A fitted model's guesses for real and hypothetical materials (not calculations):

ML-r²SCAN+rVV10 predicts that rhombohedral RbSbO3 (R-3) has an electron effective mass along c of 0.57 m_0.
ML-r2SCAN predicts that monoclinic Sr2CaPd4P3 (C2) has a largest principal plasma frequency of 3.14 eV.
ML-r2SCAN predicts that tetragonal AcMg6AlZn (P4/mmm) has a crystallographic density D_x of 3.53 g/cm3.
ML-r2SCAN gives rhombohedral BiLaO3 (R3c) an electron mass m* in the basal (ab) plane of 1.37 m_0.
ML-r2SCAN predicts that Li4HfTiN4 (P-3m1) has an elastic tensor component C13 of 45 GPa.
ML-r2SCAN gives orthorhombic YNbCo2Sb2 (Pmn21) an elastic tensor component C13 of 73 GPa.
ML-r²SCAN+U+rVV10 predicts that triclinic Fe7Sb10O18F8 (P-1) has a spacing of the two lowest conduction bands in the spin channel of the CBM of 0.18 eV.
ML-r²SCAN+rVV10 predicts that the (100) surface of CsNiThSe3 (P-1) (from the bulk band edges) has an electron affinity of 3.10 eV.